# Approximate values from a learned model for materials that may not exist (not calculations)

Sc4Zn8AgGe3 (space group P321) / ML-r2SCAN / shear modulus 48.6 GPa
Fm-3m LaBi(100) on P-42m AgIn5Se8(001) / ML-r2SCAN+rVV10 with HSE06 band edges (remark: this method failed a lab check) / electron injection barrier -0.10 eV
tetragonal Rb2SrV2O6 (space group I4/mmm, tetragonal) / ML-r2SCANh / high-frequency dielectric constant 3.91
monoclinic In2Te5 (space group Cc, monoclinic) / ML-r2SCAN+rVV10 / formation energy from the elements -0.28 eV per atom
Cr2O (space group Pmmm) / ML-r2SCAN / bulk resistivity at room temperature 40.1 uOhm cm
LaZnPO (space group P4/nmm), S on P's site / ML-HSE06 (remark: further charges may be stable) / (0/+1) defect level above the top of the valence band 1.43 eV
Pd2B on top of AlGaSb2 (001) / ML-r2SCAN / interface energy per unit area 0.06 J/m^2
monoclinic ZnRe2SnP4 (space group Pc, monoclinic), Zn on the Re site / an ML model of the study of a defect (r2SCAN, against HSE06's band edges) (remark: further charges may be stable) / defect formation energy for a midgap Fermi level, minimized over the allowed atomic chemical potentials 2.43 eV